Surrogate-model predictions

Calculations on a rhombohedral PdCoO2 (01-12)/orthorhombic Ag2GeS3 (100) stack with ML-estimated r2SCAN+rVV10 (remark: this method failed a lab check: work of separation) yield a work of separation of 0.7 J/m².

Calculations on a fcc Pd (110)/MoSi2-type TaNi2 (110) stack with ML-estimated r2SCAN+rVV10 yield a work of separation of 4.7 J/m².

Calculations on Ta(110) on V2C(110) (ζ-Fe2N structure) with ML-estimated r2SCAN+rVV10 (remark: this method has passed no lab check, and failed one on pairs that react) yield a work of separation of 4.7 J/m².

With ML-estimated r2SCAN+rVV10, we obtain for a MoSi2-type TaNi2 (001)/cubic SrHg (100) stack a work of separation of 2.5 J/m².